Estimates for ideal, clean interfaces

Crystal, Method, Remark, Work of separation [J/m²]
B2 TbMg(100) on top of orthorhombic La2TiO5(001), estimated r2SCAN+rVV10, this method failed a lab check: work of separation, 2.35
rhombohedral MgCO3(10-14) on top of B1 KI(100), estimated r2SCAN+rVV10, -, 0.25
rock-salt MgO(100) on top of trigonal Li2CeP2(10-11), estimated r2SCAN+rVV10, -, 0.52
monoclinic BiO2(111) on top of cubic NaCl(100), estimated r2SCAN+rVV10, -, 0.41
hexagonal Nb3S4(10-10) on top of orthorhombic GeSe(001), estimated r2SCAN+rVV10, this method failed a lab check: work of separation, 0.97
orthorhombic Li2PdO2(011) on top of palmierite-type Ba3V2O8(0001), estimated r2SCAN+rVV10, -, 1.04
cubic CdTe(100) on top of cubic SrS(100), estimated r2SCAN+rVV10, -, 0.43
hexagonal NiSb(10-10) on top of monoclinic Ta6S(10-1), estimated r2SCAN+rVV10, -, 2.5
orthorhombic TiSi(001) on top of orthorhombic Y4C5(110), estimated r2SCAN+rVV10, -, 2.77
cubic Fe(111) on top of tetragonal MoO2(001), estimated r2SCAN+rVV10, -, 2.62
TiAl(101)–VSi-ended V3Si(001) (A15 type) interface, estimated r2SCAN+rVV10, "this method has passed no lab check, and failed one on pairs that react", 4.18
Re(0001)–AlPO4(10−12) (berlinite type) interface, estimated r2SCAN+rVV10, this method failed a lab check: a work of adhesion's change between two substrates, 1.02
cubic NbC(100) on top of hexagonal Ho(0001), estimated r2SCAN+rVV10, -, 2.95
MAX-phase Ti2AlN(0001) on top of cubic TbHg(111), estimated r2SCAN+rVV10, -, 3.16
tetragonal CdZnTe2(001) [zincblende (100)] on top of cubic Li3Sb(100), estimated r2SCAN+rVV10, -, 1.49
Fd-3m LaRu2(111) on I-42d CuGaS2(103), estimated r2SCAN+rVV10, this method failed a lab check: work of separation, 2.36
cubic TbHg(111) on top of B1 NaI(100), estimated r2SCAN+rVV10, this method failed a lab check: work of separation, 0.52
Fm-3m Ir(100) on Pnma Sr3GeO(010), estimated r2SCAN+rVV10, this method failed a lab check: work of separation, 2.09
cubic Ba3SnO(100) on top of tetragonal HfH2(101), estimated r2SCAN+rVV10, -, 1.2
Fm-3m Co(100) on Pm-3m HoMg(100), estimated r2SCAN+rVV10, -, 3.21
cubic SnTe(100) on top of tetragonal BaSe3(001), estimated r2SCAN+rVV10, -, 0.34
tetragonal CuMnAs(001) on top of rhombohedral SrSn2As2(0001), estimated r2SCAN+rVV10, -, 1.4
hexagonal Ti(0001) on top of cubic LaPd3(100), estimated r2SCAN+rVV10, -, 4.63
face-centered cubic Ni(110) on top of rhombohedral Ni3C(10-14), estimated r2SCAN+rVV10, -, 4.2
cubic PdCu3(111) on top of cubic Fe(100), estimated r2SCAN+rVV10, -, 3.15
P63/mcm Ti5Si3(10-10) on Pm-3m SmRh(100), estimated r2SCAN+rVV10, -, 4.55
tetragonal Sr2Nb5O9(001) on top of rock-salt TbAs(100), estimated r2SCAN+rVV10, -, 1.83
fluorite-type HgF2(111) on top of fluorite ThO2(111), estimated r2SCAN+rVV10, -, 1.9
trigonal Ti3O(0001) on top of rhombohedral CaCO3(0001), estimated r2SCAN+rVV10, this method failed a lab check: work of separation, 1.82
cubic CoGa(111) on top of hexagonal Co(0001), estimated r2SCAN+rVV10, -, 3.96
F-43m AlP(100) on F-43m CuI(100), estimated r2SCAN+rVV10, -, 0.66
hexagonal Pt2Si3(0001) on top of tetragonal Ta5Si3(110), estimated r2SCAN+rVV10, -, 3.64